ML estimates for known or invented materials:

At the ML-r2SCAN level, a-SiO$_{2}$/TmO_x/a-HfO$_{2}$ (3.6×10¹⁴ Tm atoms/cm² in the interlayer) (remark: a learned potential made the glass; this method failed a lab check; the HfO2 is largely crystalline) shows a V$_{t}$ shift of -0.244 V.
At the ML-r2SCAN level, amorphous SiO2/HfO2 with an oxide layer of 75% Ho and 25% Sn (remark: a learned potential made the glass; this method failed a lab check; the HfO2 is largely crystalline) shows a V$_{t}$ shift of -0.283 V.
According to ML-r2SCAN, amorphous SiO2/HfO2 with an oxide layer of 50% Ta and 50% Te (remark: a learned potential made the glass; this method failed a lab check; the HfO2 is largely crystalline) has a V$_{t}$ shift of -0.670 V.
At the ML-r2SCAN level, (U,V)O$_{x}$-inserted amorphous SiO$_{2}$/HfO$_{2}$ (inserted cations: 75% U, 25% V) (remark: a learned potential made the glass; this method failed a lab check; the HfO2 is largely crystalline) shows a V$_{t}$ shift of -0.254 V.
At the ML-r2SCAN level, (Ho,Te)O$_{x}$-inserted amorphous SiO$_{2}$/HfO$_{2}$ (inserted cations: 75% Ho, 25% Te) (remark: a learned potential made the glass; this method failed a lab check; the HfO2 is largely crystalline) shows a V$_{t}$ shift of -0.391 V.
According to ML-r2SCAN, (Be,W)O$_{x}$-inserted amorphous SiO$_{2}$/HfO$_{2}$ (inserted cations: 50% Be, 50% W) (remark: a learned potential made the glass; this method failed a lab check; the HfO2 is largely crystalline) has a V$_{t}$ shift of 0.010 V.
At the ML-r2SCAN level, (B,Ge)O$_{x}$-inserted amorphous SiO$_{2}$/HfO$_{2}$ (inserted cations: 75% B, 25% Ge) (remark: a learned potential made the glass; this method failed a lab check; the HfO2 is largely crystalline) shows a V$_{t}$ shift of -0.151 V.
According to ML-r2SCAN, (Lu,Tm)O$_{x}$-inserted amorphous SiO$_{2}$/HfO$_{2}$ (inserted cations: 50% Lu, 50% Tm) (remark: a learned potential made the glass; this method failed a lab check; the HfO2 is largely crystalline) has a V$_{t}$ shift of -0.239 V.
According to ML-r2SCAN, amorphous SiO2/HfO2 with an oxide layer of 75% Ge and 25% C (remark: a learned potential made the glass; this method failed a lab check; the HfO2 is largely crystalline) has a V$_{t}$ shift of -0.186 V.
At the ML-r2SCAN level, an amorphous SiO$_{2}$–HfO$_{2}$ dielectric stack whose Ba–V–O interlayer contains 10.9×10¹⁴ cations per square centimetre (50% Ba and 50% V) (remark: a learned potential made the glass; this method failed a lab check; the HfO2 is largely crystalline) shows a V$_{t}$ shift of -0.775 V.
At the ML-r2SCAN level, (Sn,W)O$_{x}$-inserted amorphous SiO$_{2}$/HfO$_{2}$ (inserted cations: 75% Sn, 25% W) (remark: a learned potential made the glass; this method failed a lab check; the HfO2 is largely crystalline) shows a V$_{t}$ shift of -0.129 V.
According to ML-r2SCAN, (Mg,B)O$_{x}$-inserted amorphous SiO$_{2}$/HfO$_{2}$ (inserted cations: 75% Mg, 25% B) (remark: a learned potential made the glass; this method failed a lab check; the HfO2 is largely crystalline) has a V$_{t}$ shift of -0.288 V.
At the ML-r2SCAN level, (Sc,Tl)O$_{x}$-inserted amorphous SiO$_{2}$/HfO$_{2}$ (inserted cations: 75% Sc, 25% Tl) (remark: a learned potential made the glass; this method failed a lab check; the HfO2 is largely crystalline) shows a V$_{t}$ shift of -0.397 V.
At the ML-r2SCAN level, a stack with Ge oxide between amorphous SiO$_{2}$ and amorphous HfO$_{2}$ (remark: a learned potential made the glass; this method failed a lab check; the HfO2 is largely crystalline) shows a V$_{t}$ shift of -0.060 V.
At the ML-r2SCAN level, amorphous SiO2/HfO2 with an oxide layer of 75% Lu and 25% Gd (remark: a learned potential made the glass; this method failed a lab check; the HfO2 is largely crystalline) shows a V$_{t}$ shift of -0.292 V.
According to ML-r2SCAN, (Yb,Ge)O$_{x}$-inserted amorphous SiO$_{2}$/HfO$_{2}$ (inserted cations: 75% Yb, 25% Ge) (remark: a learned potential made the glass; this method failed a lab check; the HfO2 is largely crystalline) has a V$_{t}$ shift of -0.212 V.